Throughout this document, values are a machine-learned model's estimates of what the named functional would produce, not calculations or measurements. Some random noise has been added.

In estimated r2SCAN+rVV10, the relaxed adhesion energy (work per area to split the interface, minimized over which surface keeps the impurity) associated with Ni(111) on spinel-type ZnAl2O4(001) with 1/4 ML of C trapped beneath the film (remark: this method failed a lab check: a work of adhesion's change between two substrates) is 1.5 J/m².
The binding energy (neutral pair relative to its separate neutral parts, positive if bound) that estimated HSE06 assigns to an interstitial vanadium atom paired with a single Zr interstitial at nearest-neighbour distance in α-quartz SiO2 is 0.8 eV.
For a system consisting of W at an interstitial site held at the vacancy-dopant cluster B3V in Ge (Fd-3m) (remark: all defects neutral), the estimated HSE06 interstitial-to-cluster binding energy is 5.1 eV.
As for Nb at an interstitial site paired with a single As atom replacing O at nearest-neighbour distance in wurtzite ZnO, the pair stabilization energy (energy saved by combining two neutral defects into a neutral complex) with estimated HSE06 comes out at 2.6 eV.
Based on estimated HSE06, the neutral-pair binding energy (positive when the pair is more stable than its separate neutral parts) for the nearest-neighbour configuration of the Br-on-C substitution and the Al_C substitutional defect in C (Fd-3m) is estimated at 6.77 eV.
Estimated r2SCAN puts the work of separation after relaxation for TiN(001) on rutile-type TiO2(100) with Mn at an areal density of 9.9 nm^-2 trapped beneath the film (remark: not checked against measurements) at 1.8 J/m².
Entry for the defect in Ge made by adding an extra Nb atom between lattice sites to a dopant-vacancy complex of composition CV (remark: all defects neutral): estimated HSE06 binding energy of the added interstitial = 4.5 eV.
The estimated HSE06 number for the complex binding energy (sum of the two neutral formation energies minus that of the neutral pair) of the 1NN complex of one As atom in place of a host Ti atom with Na occupying one Sr site in SrTiO3 (I4/mcm) is 3.1 eV.
At the estimated r2SCAN level, the relaxed work of separation (cost per unit area of detaching the film, with the impurity on the more favourable face) for Pb(111) bonded to Nb-ended NbB2(0001) (aluminium diboride structure) with an amount of F equivalent to 0.57 ML in between (remark: not checked against measurements) is 1.1 J/m².
Turning to the 1NN complex of an extra N atom between lattice sites with the Ru interstitial in silicon, the estimated HSE06 binding energy (separated minus paired, all defects neutral) amounts to about 2.0 eV.
This section concerns the vacancy-centred NP2V cluster in Ge (Fd-3m), whose total binding energy (fully separated minus clustered, neutral charge states throughout) in estimated HSE06 is 4.6 eV.
Property: work of separation (relaxed separated slabs minus the joined interface, per unit area, with the impurity on its preferred side); system: baddeleyite-type HfO2(-111) covered first with 12.6 Ti atoms per square nanometre and then with Nb(110) (remark: this method failed a lab check: a work of adhesion's change between two substrates); estimated r2SCAN+rVV10 value: about 2.30 J/m².
Q: What is the estimated r2SCAN interface segregation energy (referenced to the dopant inside the semiconductor, negative if the best interface site attracts it) for WGe2 on Si(001) with one P atom in place of a host Si atom at the interface (remark: an idealized interface)? A: -0.9 eV.
Going by estimated HSE06, the binding energy (energy released when two neutral defects form a neutral pair) for the Cu_C substitutional defect immediately neighbouring the Ag_C substitutional defect in C should be 2.68 eV.
In the case of an extra Ti atom between lattice sites with La substituting for Ge as its nearest neighbour in germanium, the pairing energy (isolated neutral defects minus neutral pair, positive if bound) from estimated HSE06 is 1.9 eV.
